Estimated by a model fitted to DFT

## YSi2(001) (I41/amd)/RuO2(110) (P42/mnm) interface
surrogate r²SCAN+rVV10 results
work of separation: 3.1 J m-2

## LaCu2(0001) (P6/mmm)/Ba2OTe(001) (P4/nmm) interface
surrogate r²SCAN+rVV10 results
remark: this method failed a lab check: work of separation
work of separation: 0.72 J m-2

## ScCl3(0001) (R-3)/V2O5(001) (P21/m) interface
surrogate r²SCAN+rVV10 results
work of separation: 0.16 J m-2

## SnTe(110) (Fm-3m)/SiGe(110) (F-43m) interface
surrogate r²SCAN+rVV10 results
work of separation: 1.01 J m-2